chalcopyrite MgSnP2
functional: ML-r2SCANh
static dielectric constant ε0: 10

HgNaVO4 (Pnma)
functional: ML-DFT-r2SCAN
static dielectric constant ε0: 11

KRb2SiF7 (P4/mbm)
functional: ML-DFT-r2SCAN
static dielectric constant ε0: 6.5

KLiLaIO7 (C2/c, monoclinic)
functional: ML-r2SCAN and HSE06
static dielectric constant ε0: 11

MgScAlTiO6 (R3, rhombohedral)
functional: ML-DFT-r2SCAN
static dielectric constant ε0: 17

Na2ZnMo4O14·2H2O (P-1, triclinic)
functional: ML-DFT-r2SCAN
static dielectric constant ε0: 8

Na6AlCdGaGeAs6 (C2/c, monoclinic)
functional: ML-r2SCANh
static dielectric constant ε0: 16

TiMnIrSi (F-43m, cubic)
functional: ML-DFT-r2SCAN
static dielectric constant ε0: 50

Na2MgSc2Te5 (P3m1, trigonal)
functional: ML-r2SCAN and HSE06
static dielectric constant ε0: 18

LiBe4As3 (R3m, rhombohedral)
functional: ML-r2SCAN and HSE06
static dielectric constant ε0: 16

La2HfPtO7 (Cc, monoclinic)
functional: ML-DFT-r2SCAN
static dielectric constant ε0: 22

MgW2O6 (P21/c, monoclinic)
functional: ML-r2SCAN and HSE06
static dielectric constant ε0: 25